# Neural-network predictions (not first-principles results)

With ML-r2SCAN, we obtain for Fe1 Rh2 Sr1 Ti1 (I$\bar{4}$m2) a plasma frequency of 2.78 eV.

With ML-r2SCAN, we obtain for S4 Ti3 (Cmmm) a plasma energy in r2SCAN of 3.55 eV.

Calculations on Ba3Sr2Pd (P3) with ML-r2SCAN yield a plasma frequency of 1.32 eV.

Calculations on ScAg5Al6 (Immm) with ML-r2SCAN yield a plasma frequency of 4.84 eV.

With ML-r2SCAN, we obtain for Al1 Ga3 In3 Pd7 Zr3 (R3m) a plasma frequency of 3.29 eV.

Calculations on Ca3Pt7B2 (R-3m) with ML-r2SCAN yield a plasma frequency of 3.16 eV.

Calculations on CoNiZn2 (P4mm) with ML-r2SCAN yield a plasma frequency of 5.76 eV.

With ML-r2SCAN, we obtain for BaZrSc2AlAgSn3 (P4mm) a plasma frequency of 2.75 eV.

Calculations on ThCr2Si2-type YIr$_{2}$Si$_{2}$ with ML-r2SCAN yield a plasma frequency of 4.46 eV.

With ML-r2SCAN, we obtain for In2 Ta1 Ti3 Zn4 (P2$_{1}$/m) a plasma frequency of 2.31 eV.

With ML-r2SCAN, we obtain for Al9 Hf10 In3 V3 (P2/m) a plasma frequency of 1.89 eV.

With ML-r2SCAN, we obtain for YRu2In3 (P6/mmm) a plasma frequency of 3.39 eV.